Surrogate-model predictions

Compound  Space group  System  Functional  Result
BN  F-43m  Al on B's site next to S on N's site  estimated hybrid DFT (HSE06)  binding energy (positive if they attract) (Fermi level at mid-gap) -0.63 eV
CuAu-I ordered InGaAs2  P-4m2  Lu on In's site next to Sr on Ga's site, an ordered alloy  ML-estimated hybrid DFT (HSE06)  binding energy (positive if they attract) (between neutral defects) 0.05 eV
wurtzite BeO  -  Si at the O position next to I at the O position (SiO–IO)  estimated hybrid DFT (HSE06)  binding energy (positive if they attract) (I_O(+1) + Si_O(+6) → I_O–Si_O(+7)) -2.36 eV
wurtzite AlN  P63mc  Cd on Al's site next to interstitial Na  surrogate hybrid DFT (HSE06)  binding energy (positive if they attract) (Cd_Al(-1) + Na_i(+1) → Cd_Al–Na_i(0)) 0.78 eV
alpha-Al₂O₃  R-3c, rhombohedral  Zr at the Al position next to S at the O position (ZrAl–SO)  ML-estimated hybrid DFT (HSE06)  binding energy (positive if they attract) (between neutral defects) 0.31 eV
alpha-quartz SiO₂  -  Na interstitial next to Mg at the Si position (Naᵢ–Mg_Si)  estimated hybrid DFT (HSE06)  binding energy (positive if they attract) (between neutral defects) 6.93 eV
wurtzite GaN  P6₃mc, hexagonal  native N interstitial next to Li at the Ga position (Nᵢ–Li_Ga)  ML-predicted hybrid DFT (HSE06)  binding energy (positive if they attract) (between neutral defects) 4.07 eV
diamond (C)  -  substitutional Sc dopant next to a substitutional Al dopant (ScC–AlC)  ML-hybrid DFT (HSE06)  binding energy (positive if they attract) (Al_C(0) + Sc_C(0) → Al_C–Sc_C(0)) 3.78 eV
sphalerite ZnTe  -  Cu interstitial next to F at the Te position (Cuᵢ–F_Te)  surrogate hybrid DFT (HSE06)  binding energy (positive if they attract) (F_Te(+1) + Cu_i(+1) → F_Te–Cu_i(+2)) 0.02 eV
2H-MoS2  P63/mmc  Hf on Mo's site next to interstitial H  ML-hybrid DFT (HSE06)  binding energy (positive if they attract) (Hf_Mo(-2) + H_i(+1) → Hf_Mo–H_i(-1)) 1.2 eV
monoclinic HfO₂  -  F interstitial next to a Cr interstitial (Fᵢ–Crᵢ)  surrogate hybrid DFT (HSE06)  binding energy (positive if they attract) (between neutral defects) 3.06 eV
cubic Y₂O₃  -  W at the Y position next to Ge at the Y position (WY–GeY)  ML-estimated hybrid DFT (HSE06)  binding energy (positive if they attract) (Ge_Y(+1) + W_Y(+2) → Ge_Y–W_Y(+3)) 0.24 eV